- orthorhombic NbAgO3 (Pbcm), (011) surface: ML-DFT-r2SCAN surface energy 0.75 J m-2
- CuPd(110)/Si2N2O(010) interface: ML-r²SCAN+rVV10 (remark: this method failed a lab check) work of separation W_sep 2.06 J m-2
- amorphous GeO2/MgO-doped TeO2 (12 mol% GeO2 and 4 mol% MgO): ML-r²SCAN+rVV10 (remark: a learned potential made the glass) Young modulus 47.5 GPa
- 1L Bi2Se3 supported on Pd(100): ML-r²SCAN+rVV10 with HSE06 band edges (remark: this method failed a lab check) Schottky barrier to the conduction band -0.47 eV